Surrogate-model predictions

estimated DFT-HSE06 predicts that the Na-Fe pair (Na_{Sn}–Fe_{i}) in romarchite (SnO) has a binding energy (positive if they attract) (Fermi level at mid-gap) of 0.9 eV. ML-DFT-HSE06 gives the Ta-Na pair (Ta_{Ga}–Na_{i}) in zinc blende GaP (space group F-43m) a binding energy (positive if they attract) (Fermi level at mid-gap) of 0.07 eV. estimated DFT-HSE06 predicts that the Al-Bi pair (Al_{Si}–Bi_{Si}) in diamond cubic Si has a binding energy (positive if they attract) (Al_Si(-1) + Bi_Si(+1) → Al_Si–Bi_Si(0)) of 0.67 eV. ML-predicted DFT-HSE06 predicts that the vacancy-Li pair (V_{Zn}–Li_{i}) in B4 ZnO has a binding energy (positive if they attract) (between neutral defects) of 3.62 eV. ML-DFT-HSE06 predicts that the K-Na pair (K_{Al}–Na_{Al}) in α-Al2O3 (space group R-3c) has a binding energy (positive if they attract) (Fermi level at mid-gap) of -1.13 eV. ML-predicted DFT-HSE06 predicts that the Se-Ta pair (Se_{N}–Ta_{Ga}) in wurtzite GaN has a binding energy (positive if they attract) (Se_N(+1) + Ta_Ga(+1) → Se_N–Ta_Ga(+2)) of -0.4 eV. ML-estimated DFT-HSE06 gives the Al-C pair (Al_{Ca}–C_{F}) in α-CaF2 a binding energy (positive if they attract) (between neutral defects) of 5.44 eV. estimated DFT-HSE06 predicts that interstitial H next to interstitial Na in β-Ga2O3 (space group C2/m) has a binding energy (positive if they attract) (between neutral defects) of 0.01 eV. ML-predicted DFT-HSE06 gives the P-Zr pair (P_{Mo}–Zr_{Mo}) in 2H-MoS2 a binding energy (positive if they attract) (P_Mo(-1) + Zr_Mo(-2) → P_Mo–Zr_Mo(-3)) of -0.53 eV. estimated DFT-HSE06 predicts that the Sr-Y pair (Sr_{Si}–Y_{Si}) in beta-Si3N4 has a binding energy (positive if they attract) (Fermi level at the valence band's top) of 1.1 eV. surrogate DFT-HSE06 predicts that the Ag-vacancy pair (Ag_{In}–V_{In}) in zinc blende InP has a binding energy (positive if they attract) (Fermi level at the valence band's top) of 1.23 eV. surrogate DFT-HSE06 gives the P-Ni pair (P_{Ge}–Ni_{i}) in diamond-cubic Ge a binding energy (positive if they attract) (Fermi level at the conduction band's bottom) of 0.02 eV. ML-predicted DFT-HSE06 predicts that the Na-Sc pair (Na_{Si}–Sc_{Si}) in sinoite (Si2N2O) has a binding energy (positive if they attract) (Na_Si(0) + Sc_Si(0) → Na_Si–Sc_Si(0)) of 1.4 eV. ML-predicted DFT-HSE06 predicts that Sn on Si's site next to a vacancy of Si in α-quartz SiO2 (space group P3221) has a binding energy (positive if they attract) (Sn_Si(0) + v_Si(-2) → Sn_Si–v_Si(-2)) of 1.91 eV. ML-estimated DFT-HSE06 predicts that the Sn-vacancy pair (Sn_{Ge}–V_{Si}) in zinc blende Si0.5Ge0.5 (an ordered alloy) has a binding energy (positive if they attract) (Sn_Ge(0) + v_Si(+1) → Sn_Ge–v_Si(+1)) of 0.72 eV. surrogate DFT-HSE06 predicts that the C-C pair (C_{Hf}–C_{Si}) in zircon-type HfSiO4 has a binding energy (positive if they attract) (C_Hf(0) + C_Si(+1) → C_Hf–C_Si(+1)) of 1.68 eV. surrogate DFT-HSE06 predicts that the Be-N pair (Be_{Si}–N_{Si}) in 4H-SiC has a binding energy (positive if they attract) (Be_Si(-2) + N_Si(0) → Be_Si–N_Si(-2)) of 0.43 eV. ML-estimated DFT-HSE06 gives Ag on Zn's site next to interstitial Mn in zinc-blende ZnS (space group F-43m) a binding energy (positive if they attract) (Ag_Zn(0) + Mn_i(+2) → Ag_Zn–Mn_i(+2)) of 1.23 eV. surrogate DFT-HSE06 predicts that the Mo-Si pair (Mo_{Hf}–Si_{Hf}) in monoclinic HfO2 (space group P2_1/c) has a binding energy (positive if they attract) (Mo_Hf(-1) + Si_Hf(-2) → Mo_Hf–Si_Hf(-3)) of -0.37 eV. estimated DFT-HSE06 gives the Be-Li pair (Be_{Zn}–Li_{i}) in cubic ZnTe a binding energy (positive if they attract) (Fermi level at the conduction band's bottom) of 0.03 eV. estimated DFT-HSE06 gives F on O's site next to Sr on Zr's site in HfZrO4 (space group Pc) (an ordered alloy) a binding energy (positive if they attract) (F_O(-1) + Sr_Zr(-2) → F_O–Sr_Zr(-3)) of 0.43 eV. surrogate DFT-HSE06 predicts that the Fe-Y pair (Fe_{Cd}–Y_{Cd}) in cubic CdTe has a binding energy (positive if they attract) (Fe_Cd(0) + Y_Cd(+1) → Fe_Cd–Y_Cd(+1)) of 0.12 eV. estimated DFT-HSE06 gives the Mg-O pair (Mg_{W}–O_{Se}) in 2H-WSe2 a binding energy (positive if they attract) (Mg_W(0) + O_Se(0) → Mg_W–O_Se(0)) of 0.86 eV. ML-predicted DFT-HSE06 predicts that the vacancy-Be pair (V_{O}–Be_{i}) in cubic Y2O3 has a binding energy (positive if they attract) (v_O(-1) + Be_i(0) → v_O–Be_i(-1)) of 0.67 eV. ML-estimated DFT-HSE06 gives Lu on La's site next to interstitial Na in hexagonal La2O3 (space group P-3m1) a binding energy (positive if they attract) (Lu_La(0) + Na_i(0) → Lu_La–Na_i(0)) of 0.29 eV. ML-estimated DFT-HSE06 predicts that the Fe-Se pair (Fe_{W}–Se_{S}) in tungstenite (WS2) (space group P6_3/mmc) has a binding energy (positive if they attract) (Fe_W(0) + Se_S(0) → Fe_W–Se_S(0)) of 0.01 eV. surrogate DFT-HSE06 predicts that the Mn-K pair (Mn_{Ti}–K_{i}) in anatase TiO2 has a binding energy (positive if they attract) (between neutral defects) of 1.55 eV. estimated DFT-HSE06 predicts that As on N's site next to interstitial H in wurtzite AlN (space group P63mc) has a binding energy (positive if they attract) (As_N(+1) + H_i(+1) → As_N–H_i(+2)) of -0.18 eV. surrogate DFT-HSE06 gives Cl on As's site next to Mg on Ga's site in zinc-blende GaAs (space group F-43m) a binding energy (positive if they attract) (between neutral defects) of 1.98 eV. ML-predicted DFT-HSE06 predicts that the Cu-H pair (Cu_{i}–H_{i}) in h-BN has a binding energy (positive if they attract) (Cu_i(+1) + H_i(-1) → Cu_i–H_i(0)) of 2.15 eV. ML-estimated DFT-HSE06 predicts that the Al-Cu pair (Al_{Zn}–Cu_{Zn}) in zinc blende ZnSe (space group F-43m) has a binding energy (positive if they attract) (Fermi level at the valence band's top) of 0.06 eV. estimated DFT-HSE06 predicts that the Nb-Be pair (Nb_{Zr}–Be_{i}) in monoclinic ZrO2 has a binding energy (positive if they attract) (Nb_Zr(-1) + Be_i(+2) → Nb_Zr–Be_i(+1)) of 0.95 eV.